Approximate values from a learned model for known or invented materials.

ML-DFT (r2SCAN) run on Ni7TiO16 (P-3m1) (remark: without LO-TO splitting) finished: ω_max(Γ) = 733 cm-1
ML-hybrid DFT (HSE06) run on La4GeP2 (Cmcm) finished: predicted bandgap energy = 0.00 eV
ML-hybrid DFT (HSE06) run on BaAgCuSe2 (Pnma), Se on Cu's site (remark: further charges may be stable) finished: trap level E_t − E_v (0/−) = 0.58 eV
ML-r²SCAN+rVV10 with HSE06 band edges run on RuMoZnO6 (P21212), molybdenum antisite on the ruthenium site (Mo_{Ru}) (remark: further charges may be stable) finished: trap level E_t − E_v (0/−) = 2.03 eV
ML-r²SCAN with HSE06 band edges run on ordered Al0.25Ga0.75N (Cm), hydrogen interstitial (H_{i}) (remark: further charges may be stable) finished: trap level E_t − E_v (+/0) = 3.04 eV
ML-r²SCAN+rVV10 run on glassy Ti–Sn–Se (42 at.% Ti, 29 at.% Sn and 29 at.% Se) (remark: a learned potential made the glass) finished: density = 5.52 g/cc
ML-DFT (r2SCAN) run on LaRh2/GaN(0001) interface finished: areal energy density of the interface = 1.07 J/m2
ML-DFT (r2SCAN) run on SmPO4 (C2/c) (remark: without LO-TO splitting) finished: ω_max(Γ) = 1084 cm-1
ML-DFT (r2SCAN) run on Au4MgBa2Ge3 (P-4m2) finished: predicted bandgap energy = 0.00 eV
ML-r²SCAN with HSE06's shift run on glassy zirconium aluminum oxide (Al/(Zr+Al) = 0.13) (remark: a learned potential made the glass; this method failed a lab check) finished: predicted E_g (Tauc) = 5.14 eV
ML-HSE06 with spin-orbit coupling where it matters, averaged at 300 K, over all directions run on Ge8Te7O (Pmn21) finished: average hole effective mass (HSE06) = 0.195 mₑ
ML-DFT (r2SCAN) run on Sc11MgLaO19 (P63mc) finished: bulk modulus B_0 = 166 GPa